Output of a DFT surrogate for possibly hypothetical materials (not first-principles results):

| formula | symmetry | functional | result |
|---|---|---|---|
| K2TiF6 | Fm-3m | ML-r2SCAN with spin–orbit coupling | coefficient α of the linear-in-k spin splitting in the conduction band 0.0000 eV Å |
| BaAl | F-43m | ML-r2SCAN | N(E_F) including spin-orbit coupling 0.413 per eV per atom |
| La3InCu2O8 | P4mm | ML-r2SCAN | hole effective mass in the ab plane 0.46 m_0 |
| Li6Gd2UP6 | P-31m | ML-r2SCAN | energy offset of the next same-spin conduction band 0.00 eV |